The numbers that follow are not calculations or measurements: all are machine-learned estimates of what the specified method would give. Some random noise has been added.

In ML-r2SCAN, the segregation energy (best interface site versus semiconductor bulk, negative values favour pile-up) associated with Se occupying one Si site at the interface that SiGe(110) forms with Ti2Pd3 (relaxed from COD 1522188) (remark: an idealized interface) is -2.4 eV.
The ML-HSE06 result for the pairing energy (isolated neutral defects minus neutral pair, positive if bound) of a defect pair in ZnO (P63mc) with one Ca atom in place of a host Zn atom next to the Cd_Zn substitutional defect is 0.76 eV.
The entry for the Au(001)/rutile-type ZnF2(110) junction incorporating 0.33 ML of Mg (remark: this method failed a lab check: a work of adhesion's change between two substrates) records the ML-r2SCAN+rVV10 relaxed interfacial work of separation as 0.9 J/m2.
As for Cu(111) bonded to Ru-ended caesium chloride-type RuSi(111) with O at 1/2 monolayer coverage in between (remark: not checked against measurements), the interfacial work of separation with ML-r2SCAN comes out at 1.41 J/m².
For reference, the ML-r2SCAN interfacial segregation energy (energy at the preferred interface site, taking the semiconductor interior as zero) for the Sb_Si substitutional defect at the junction of Cr3Si and Si(001) (remark: an idealized interface) is -0.6 eV.
[ML-HSE06] The overall binding energy for a cluster of two Bi and one N substituted next to a vacancy in germanium (remark: all defects neutral) is 5.3 eV.
ML-HSE06 | an interstitial Fe atom next to substitutional Ba on the Sn site in SnO | pair dissociation energy (energy needed to split the neutral pair into isolated neutral defects) | about 0.7 eV
The relaxed work of separation obtained with ML-r2SCAN+rVV10 for V-ended cubic perovskite-type SrVO3(001) covered first with S at 1.00 monolayer coverage and then with Au(111) (remark: this method has passed no lab check, and failed one on pairs that react) is about 0.9 J/m2.
